Machine-learning estimates, not calculations

crystal; theory; remark; work per unit area to separate the interface into two free surfaces [J/m²]
trigonal CaI2(0001) with a trigonal V6C5(0001) overlayer; surrogate r2SCAN+rVV10; this method failed a lab check: work of separation; 0.26